These calculated values have been blurred a little, so none is exact.

For a system consisting of a Σ17(530) boundary in copper whose small-volume substitutional site is occupied by sulfur, the approximate r2SCAN (VASP, on a learned potential's structure, cutoff ev: 450, mesh ang: 32) grain boundary segregation energy per defect is about -0.63 eV.
The transfer energy from bulk Ge to bulk Si0.5Ge0.5 obtained with approximate DFT-r2SCAN for the Si0.5Ge0.5/Ge(001) heterojunction with an interfacial Ge or Si atom replaced by Ga (1.55×10¹⁴ atoms/cm²) (remark: the alloy is an ordered stand-in) is about 0.2 eV.
We report the approximate DFT-r2SCAN E_seg at the most stable site for the Al(Tl) alloy at 450 K as -1.26 eV.
When the Re(0001)–fluorite-type CaF2(111) interface is treated with approximate r2SCAN+rVV10 with HSE06 band edges, the E_c − E_F at the interface is about 3.6 eV.
The association energy (positive = bound) for neutral defects obtained with approximate DFT-HSE06 for the (C_O + N_O) complex in bixbyite In2O3 is about 4.2 eV.
Going by approximate DFT-r2SCAN, the lowest energy found relative to the nearest-neighbour configuration for defects 5.55 Å apart in charge state 0 for B on Si's site next to Sb on Si's site in zinc-blende SiGe (F-43m, an ordered alloy) should be about 0.10 eV.
Note on largely disordered Pb on amorphous ZrO2 with 2 O/nm² between them (remark: a learned potential made the glass): unrelaxed interfacial separation energy per unit area with approximate DFT-r2SCAN is 1.51 J m⁻².
Applied to Ag(001) on AlF3(01−12) (rhombohedral trifluoride structure), approximate r2SCAN+rVV10 with HSE06 band edges gives the E_c − E_F at the interface as about 1.60 eV.
The approximate DFT-HSE06 value of the association energy (positive = bound) for neutral defects for the (O_As + Zn_Ga) complex in zinc-blende GaAs (No. 216) is about 2.13 eV.
What does approximate DFT-HSE06 give for the transfer energy from bulk Si to bulk Si0.5Ge0.5 of an interfacial Bi_Ge or Bi_Si defect in the Si0.5Ge0.5/Si(001) heterostructure (1.69×10¹⁴ atoms/cm²) (remark: the alloy is an ordered stand-in)? about -0.03 eV.
Applied to diffusion of interstitial C in β-Ga2O3 (No. 12, q=+4), approximate DFT-r2SCAN gives the upper bound on the 3D migration barrier as about 2.64 eV.
Approximate DFT-HSE06 association energy (positive = bound) for neutral defects for the (N_C + F_i) complex in 4H-SiC (No. 186): 4.20 eV.
Entry for the (C_i + H_i) complex in diamond cubic Si: approximate DFT-HSE06 association energy (positive = bound) for neutral defects = 2.71 eV.
For a system consisting of InSiTe3(0001) [P-31m] with a BaMg2As2(0001) [P-3m1] overlayer, the approximate r2SCAN+rVV10 with HSE06 band edges conduction band offset ΔE_c (positive if lower in the substrate) is 0.95 eV.
